Surrogate-model predictions

According to surrogate r2SCAN+rVV10, P-3m1 Ge2As2Te5(0001) on Fm-3m Cs2PtCl6(111) has a work of separation per unit area of 0.24 J/m^2.
At the surrogate r2SCAN+rVV10 level, SrTl(100) grown on cubic CdSe(100) (remark: this method failed a lab check: work of separation) shows a work of separation per unit area of 1.91 J/m^2.